Properties predicted by machine learning for real and hypothetical materials:

YPbAl (space group I4/mmm)
functional: ML-r2SCAN meta-GGA
estimated band gap: 0.00 eV

PtTa5O5 (space group C2/m)
functional: ML-r2SCAN meta-GGA
shear modulus: 110 GPa

CsSr2Ni2Ir4Ge2Mn2As2 (space group I4/mmm)
functional: ML-r2SCAN meta-GGA
shear modulus: 39.9 GPa

Cs3CdVSe5 (space group C2/m)
functional: ML-r2SCAN meta-GGA
formation energy: -1.13 eV per atom

Y5Co2Sb (space group Cmcm)
functional: ML-r2SCAN meta-GGA
shear modulus: 29.5 GPa

CsRbCuBS3 (space group P-1)
functional: ML-r2SCAN meta-GGA
estimated band gap: 2.28 eV

NbNiN (space group Cmcm)
functional: ML-r2SCAN meta-GGA
phonon-limited resistivity at 300 K: 29.6 μΩ cm

La2Cu2Ga (space group C2/c)
functional: ML-r2SCAN meta-GGA
estimated band gap: 0.00 eV

PrNdMo2N6 (space group P21/m)
functional: ML-r2SCANh
electronic permittivity: 7.08

LiYb2Br5 (space group C2/c)
functional: ML-r2SCAN meta-GGA
shear modulus: 13.8 GPa

TaURuAu (space group F-43m)
functional: ML-r2SCAN meta-GGA
formation energy: -0.11 eV per atom

Au3Zr2Sb3 (space group P63/mcm)
functional: ML-r2SCAN+rVV10
bulk modulus: 110 GPa

Al(P3)3 (space group P-1)
functional: ML-r2SCAN meta-GGA
electronic permittivity by r2SCAN: 9.7

91TiO2-9GeO2 glass (mol%)
functional: ML-r2SCAN+rVV10
remark: a learned potential made the glass
formation energy: -3.15 eV/atom

V(110) on a RuAl2(111) substrate
functional: ML-r2SCAN+rVV10 with HSE06 band edges
remark: this method failed a lab check
electron barrier: 0.77 eV

InTe(111) on a KCuO2(010) substrate
functional: ML-r2SCAN+rVV10 with HSE06 band edges
remark: this method failed a lab check
electron barrier: 1.16 eV

amorphous Ta49Al33Ti18 oxide
functional: ML-r2SCAN+rVV10
remark: a learned potential made the glass
density: 5.95 g/cm³

Pd(111) on a rhombohedral CuAlO2(11-20) substrate
functional: ML-r2SCAN+rVV10 with HSE06 band edges
remark: this method failed a lab check
electron barrier: 2.24 eV

LaTa2O6 (space group C2/m), (10-1) surface
functional: ML-r2SCAN+rVV10
work function: 2.86 eV

Sc2Hf2N3 (space group C2/m)
functional: ML-r2SCAN meta-GGA
formation energy: -1.79 eV per atom

Si0.53Al0.47O1.465N0.2 glass
functional: ML-r2SCAN meta-GGA
remark: a learned potential made the glass
static dielectric constant: 6.31

BaTiTeO6 (space group P312)
functional: ML-r2SCAN meta-GGA
mean lattice thermal conductivity with one isotope of each element at 300 K by the Boltzmann equation in r2SCAN: 4.8 W/(m K)

44.9Al2O3-44.9MgO-10.1SiO2 glass (mol%)
functional: an ML model of a learned potential
density: 2.83 g/cm³

TiWFe2Os2Al2 (space group I-42d)
functional: ML-r2SCAN meta-GGA
formation energy: -0.38 eV per atom